A fitted model's guesses for possibly hypothetical materials (not simulated directly)

Ca4AgAuN2 (calcium silver gold nitride) in Amm2, No. 38, (110) face / ML-r2SCAN / surface formation energy: 0.74 J/m2
Na6Ca10U3Sn2S26 in R3c, No. 161, (11-20) face / ML-r²SCAN+rVV10 / surface formation energy: 0.60 J/m2